Machine-learning estimates for materials that may not exist (not calculations):

Task: estimate the ML-HSE06 result for Ba₃GeCS₇ in Pnma, orthorhombic.
Answer: ion-clamped dielectric constant 4.5

Q: What does ML-PBE0 give for Li8SiTcO8 in R-3?
A: The ion-clamped dielectric constant is 3.2.

Q: What does ML-r²SCAN give for SmNiBi in F4̄3m, cubic?
A: The ion-clamped dielectric constant is 20.

Q: What does ML-HSE06 give for K₂CrOF₅ in Cmcm, orthorhombic?
A: The ion-clamped dielectric constant is 2.1.

Task: estimate the ML-r²SCAN result for Na₃Ca₃AlSb₄ in P6₃mc, hexagonal.
Answer: r2SCAN-calculated ε_inf 8.0

Q: What does ML-HSE06 give for Ca10(AsO4)6S in P-3?
A: The ion-clamped dielectric constant is 3.0.

Task: estimate the ML-r2SCAN and r2SCAN+rVV10 result for AgZnGaTe₃ in C222₁, orthorhombic.
Answer: ion-clamped dielectric constant 9

Q: What does ML-r2SCAN and HSE06 give for B2CuGe4O12 in P1?
A: The ion-clamped dielectric constant is 2.7.

Task: estimate the ML-HSE06 result for MnInMoO₄ in Imma, orthorhombic.
Answer: ion-clamped dielectric constant 4.5

Q: What does ML-r²SCAN give for SrAg₂Te₂ in Pnma, orthorhombic?
A: The r2SCAN-calculated ε_inf is 9.

Task: estimate the ML-r²SCAN result for SrNbWO6 in P21/c.
Answer: ion-clamped dielectric constant 5.5

Task: estimate the ML-r²SCAN result for YP5 in P21/m.
Answer: ion-clamped dielectric constant 11

Task: estimate the ML-HSE06, on the structure from r2SCAN result for W₂Si₃O₁₂ in R3̄c, rhombohedral.
Answer: HSE06 electronic dielectric constant 3.2

Q: What does ML-HSEsol give for Nb₄SnSe₈ in R3m, rhombohedral?
A: The ion-clamped dielectric constant is 12.

Q: What does ML-HSE06 give for Al₄Ga₂Ge₂Ru₄S₂₁ in P1̄, triclinic?
A: The ion-clamped dielectric constant is 7.1.

Q: What does ML-HSE06 give for Zn₂AuF₅ in C2/c, monoclinic?
A: The ion-clamped dielectric constant is 2.7.

Task: estimate the ML-r²SCAN result for HfO(SeO₃) in C2/c, monoclinic.
Answer: ion-clamped dielectric constant 3.9

Task: estimate the ML-HSE06 result for Ni₂P₂O₇ (nickel pyrophosphate) in P4₂/ncm, tetragonal.
Answer: ion-clamped dielectric constant 3.1

Task: estimate the ML-HSE06, on the structure from r2SCAN result for Sr₂CaCr₃O₁₂ in R3m, rhombohedral.
Answer: HSE06 electronic dielectric constant 3.2

Task: estimate the ML-HSE06 result for C₁₆H₁₁N₃ in P1̄, triclinic.
Answer: ion-clamped dielectric constant 3.3

Q: What does ML-r2SCAN and r2SCAN+rVV10 give for BiSb₃Se₆ in R3m, rhombohedral?
A: The ion-clamped dielectric constant is 21.

Task: estimate the ML-HSE06 result for BiBO3 in P31m.
Answer: ion-clamped dielectric constant 4.2

Q: What does ML-HSE06 give for In₃Si₂O₆Cl₅ in C2/m, monoclinic?
A: The ion-clamped dielectric constant is 3.0.

Q: What does ML-r²SCAN give for Ca2As2O7 in P-1?
A: The ion-clamped dielectric constant is 3.1.

Task: estimate the ML-r2SCANh result for RhAs₂ (rhodium diarsenide) in P2₁/c, monoclinic.
Answer: ion-clamped dielectric constant 21

Q: What does ML-HSE06 give for CeHPbF₆ in P2₁, monoclinic?
A: The ion-clamped dielectric constant is 2.6.

Task: estimate the ML-r2SCAN and r2SCAN+rVV10 result for Rb₁₃ZrInPb₂Br₂₂ in P3̄1c, trigonal.
Answer: ion-clamped dielectric constant 3.0

Q: What does ML-HSE06 give for LiSmS2 in R-3m?
A: The ion-clamped dielectric constant is 5.3.

Task: estimate the ML-r2SCAN and r2SCAN+rVV10 result for K₂Te₂ (potassium ditelluride) in Pbam, orthorhombic.
Answer: ion-clamped dielectric constant 5.6

Q: What does ML-r²SCAN give for Y₆TeO₁₂ in R3̄, rhombohedral?
A: The r2SCAN-calculated ε_inf is 3.9.

Q: What does ML-HSE06 give for LuSc₃Ag₂₀S₁₆ in P4bm, tetragonal?
A: The ion-clamped dielectric constant is 6.9.

Task: estimate the ML-r2SCANh result for LaAl₇In₄Sb₁₂ in P2₁/c, monoclinic.
Answer: ion-clamped dielectric constant 12